Machine-learning estimates, not calculations

Crystal, Space group, System, Theory, Result
zinc-blende InP, -, P on In's site next to interstitial Cu, ML-predicted HSE06, complex binding energy with E_F at mid-gap 0 eV
wurtzite GaN, -, Cl on N's site next to a vacancy of Ga, estimated HSE06, association energy for Cl_N(+2) + v_Ga(-2) → Cl_N–v_Ga(0) 4.05 eV
zinc-blende GaAs, F-43m, substitutional Ge on the Ga sublattice next to W replacing a Ga atom, ML-HSE06, complex binding energy with E_F at mid-gap -0.21 eV
wurtzite BeO, P63mc, Ba on Be's site next to a vacancy of O, ML-HSE06, stabilization energy of the pair in Ba_Be(0) + v_O(+1) → Ba_Be–v_O(+1) 3.59 eV
diamond-cubic Ge, -, Na interstitial next to one S atom in place of a host Ge atom, surrogate HSE06, equilibrium binding energy at the valence band's top -0.11 eV
CuAu-I ordered InGaAs2, -, "Al replacing an In atom next to Sr replacing an In atom, an ordered alloy", ML-predicted HSE06, energy gain upon Al_In(0) + Sr_In(-1) → Al_In–Sr_In(-1) 0.07 eV
wurtzite ZnO, -, one Sn atom in place of a host Zn atom next to substitutional Sr on the Zn site, ML-predicted HSE06, binding energy (positive if they attract) (Sn_Zn(+2) + Sr_Zn(0) → Sn_Zn–Sr_Zn(+2)) 0.05 eV
3C-SiC, -, "complex of Zn substituting for Si and an extra, interstitial O atom", ML-HSE06, binding energy (positive if they attract) (Zn_Si(0) + O_i(0) → Zn_Si–O_i(0)) 1.18 eV
α-Al2O3, -, Sn at a site normally held by Al adjacent to Sr occupying one Al site, ML-predicted HSE06, binding energy of the pair in charge state +2 0.01 eV
rock-salt MgO, -, Cd occupying one Mg site adjacent to Zn substituting for Mg, ML-predicted HSE06, binding energy (Fermi level at mid-gap) 0.09 eV
monoclinic HfO2, -, extra Cr atom between lattice sites in the first coordination shell of Sc occupying one Hf site, ML-predicted HSE06, fixed-charge binding energy for Sc_Hf(-1) + Cr_i(+1) → Sc_Hf–Cr_i(0) 0.53 eV
wurtzite AlN, P63mc, nearest-neighbor pair of the Al vacancy and Lu at an Al site, surrogate HSE06, neutral binding energy 0.24 eV
rutile GeO2, -, Ga_Ge-P_O pair, estimated HSE06, binding energy (Fermi level at mid-gap) 0.08 eV
monoclinic ZrO2, P21/c, I substituting for O paired with a single Ti atom replacing Zr at nearest-neighbour distance, ML-HSE06, binding energy of the +5 complex 1.09 eV
hexagonal La2O3, P-3m1, Mn substituting for La with the Fe_i defect as its nearest neighbour, estimated HSE06, binding energy associated with Mn_La(-2) + Fe_i(0) → Mn_La–Fe_i(-2) 0.91 eV
bulk hexagonal BN, -, nearest-neighbor pair of a V_B vacancy and substitutional Hf on the B sublattice, ML-estimated HSE06, pair binding energy at total charge +1 3.23 eV
zinc-blende BAs, -, nearest-neighbour configuration of one F atom in place of a host As atom and the Ge_B substitutional defect, ML-HSE06, binding energy (attraction positive) for F_As(-1) + Ge_B(+1) → F_As–Ge_B(0) 1.83 eV
rhombohedral LaAlO3, -, single Sc atom replacing La with Re at a site normally held by La as its nearest neighbour, ML-estimated HSE06, charge-conserving binding energy for Re_La(+2) + Sc_La(0) → Re_La–Sc_La(+2) 0.2 eV
Si2N2O, Cmc21, F on O's site next to O on N's site, ML-HSE06, binding energy (positive if they attract) (Fermi level at the conduction band's bottom) -0.54 eV
"SiGe, ordered as zinc blende (the real alloy is random)", -, "complex of a F interstitial and an extra, interstitial K atom", ML-predicted HSE06, binding energy evaluated at mid-gap 0.6 eV
bixbyite In2O3, -, substitutional Be on the In site directly beside Ga occupying one In site, ML-predicted HSE06, energy gain upon Be_In(+1) + Ga_In(0) → Be_In–Ga_In(+1) 0.23 eV
2H-MoS2, -, nearest-neighbor pair of Sc substituting for Mo and substitutional La on the Mo sublattice, ML-estimated HSE06, equilibrium binding energy at the valence band's top 1.02 eV
zinc-blende ZnS, F-43m, complex of an extra Cl atom between lattice sites and Sn substituting for Zn at nearest-neighbour separation, ML-predicted HSE06, binding energy (positive if they attract) (Sn_Zn(0) + Cl_i(-1) → Sn_Zn–Cl_i(-1)) 0.49 eV
HfZrO4, Pc, "F at a site normally held by O with Mg on the Zr sublattice as its nearest neighbour, an ordered alloy", ML-HSE06, equilibrium binding energy at mid-gap 0.83 eV